Within ML-r2SCAN+rVV10, MgGa2SiAs4(110) (space group I-42m, #121) (from the bulk band edges) is found to have a VBM depth below vacuum of 5.28 eV.

Within ML-r2SCAN meta-GGA, the (0001) surface of AuInO2 (space group R-3m) (from the bulk band edges) is found to have a VBM depth below vacuum of 5.16 eV.

C6H6Au2N4Sn(20-1) (space group C2/c, #15) (from the bulk band edges) was studied in ML-r2SCAN+rVV10, where its VBM depth below vacuum equals 5.66 eV.

Within ML-r2SCAN meta-GGA, Gd3ONTe2(100) (space group Pnma, #62) (from the bulk band edges) is found to have a VBM depth below vacuum of 4.76 eV.

Tm2(C2O4)3·6H2O(010) (space group P-1, #2) (from the bulk band edges) was studied in ML-HSE06 hybrid DFT (remark: 4f levels left out), where its VBM depth below vacuum equals 8.03 eV.

NaScCl4(100) (space group P2/c, #13) (from the bulk band edges) was studied in ML-r2SCAN+rVV10, where its VBM depth below vacuum equals 7.82 eV.

Within ML-r2SCAN+rVV10, MgCdSbF(101) (space group P4/nmm, #129) (from the bulk band edges) is found to have a VBM depth below vacuum of 4.18 eV.

Nb2PSe10(001) (space group P2_12_12, #18) (from the bulk band edges) was studied in ML-HSE06 hybrid DFT, where its VBM depth below vacuum equals 5.71 eV.

The (10-1) surface of Ca3Ge2P4 (space group P21/c) (from the bulk band edges) was studied in ML-r2SCAN meta-GGA, where its VBM depth below vacuum equals 4.31 eV.

Within ML-r2SCAN+rVV10, C2H20CuRb2N6O22P6(100) (space group P-1, #2) (from the bulk band edges) is found to have a VBM depth below vacuum of 6.00 eV.

The (11-20) surface of Na6MnSe4 (space group P63mc) (from the bulk band edges) was studied in ML-r2SCAN meta-GGA, where its VBM depth below vacuum equals 3.47 eV.

Ca5Ir2S10(110) (space group C222_1, #20) (from the bulk band edges) was studied in ML-r2SCAN meta-GGA, where its VBM depth below vacuum equals 4.97 eV.